Calculated results with some random noise added

compound; system; method; remark; complex binding energy for total charge -3 [eV]
4H-SiC; P at a site normally held by Si next to a vacancy on the Si sublattice; approximate HSE06; "P_Si–v_Si can rearrange into a lower defect; v_Si(-4) may not be converged; v_Si can rearrange into a lower defect"; 1.76